Properties predicted by machine learning (not simulated directly)

platinum manganese (110) covered by Pd5B2(100)
functional: ML-r2SCAN+rVV10
Φ(Pd5B2) − Φ(MnPt): 0.14 eV

I4/mmm TaNi2(001) on Fm-3m LaSe(100)
functional: ML-r2SCAN+rVV10
Φ(TaNi2) − Φ(LaSe): 2.82 eV

Pt5Se4(001) covered by titanium nitride (100)
functional: ML-r2SCAN+rVV10
Φ(TiN) − Φ(Pt5Se4): -2.50 eV

Fd-3m Ti2C(100) on I-4 Ti3Ge(110)
functional: ML-r2SCAN+rVV10
Φ(Ti2C) − Φ(Ti3Ge): 0.17 eV

LaFe2(10-12) (P6/mmm) covered by niobium carbide (100)
functional: ML-r2SCAN+rVV10
Φ(NbC) − Φ(LaFe2): 0.43 eV

P63/mcm Ti5Si3(10-10) on Pm-3m ThRh3(111)
functional: ML-r2SCAN+rVV10
Φ(Ti5Si3) − Φ(ThRh3): -0.01 eV

tantalum diboride (10-11) covered by platinum silicide (011)
functional: ML-r2SCAN+rVV10
Φ(PtSi) − Φ(TaB2): 0.55 eV

lanthanum bismuthide (100) covered by copper(111)
functional: ML-r2SCAN+rVV10
Φ(Cu) − Φ(LaBi): 1.10 eV

scandium trialuminide (100) covered by Sc3InN(100)
functional: ML-r2SCAN+rVV10
Φ(Sc3InN) − Φ(ScAl3): -0.90 eV

molybdenum(100) covered by Zr5Al3C(10-11)
functional: ML-r2SCAN+rVV10
Φ(Zr5Al3C) − Φ(Mo): -0.13 eV

YRh2(100) covered by Mo3B2(100)
functional: ML-r2SCAN+rVV10
Φ(Mo3B2) − Φ(YRh2): 0.12 eV

Pm-3m Ba3SnO(111) on P4/mmm MnPt(001)
functional: ML-r2SCAN+rVV10
Φ(Ba3SnO) − Φ(MnPt): -2.17 eV

Pd2B(101) covered by Ti3AlC(100), lattice match 4
functional: ML-r2SCAN+rVV10
Φ(Ti3AlC) − Φ(Pd2B): -0.81 eV

zirconium silicon selenide (001) covered by niobium monoxide (100)
functional: ML-r2SCAN+rVV10
Φ(NbO) − Φ(ZrSiSe): -1.60 eV

iron monoboride (110) covered by gold(100)
functional: ML-r2SCAN+rVV10
Φ(Au) − Φ(FeB): 0.25 eV

C2/m Ta2Te3(20-1) on Pm-3n Nb3Sn(110), fit 2
functional: ML-r2SCAN+rVV10
Φ(Ta2Te3) − Φ(Nb3Sn): 1.04 eV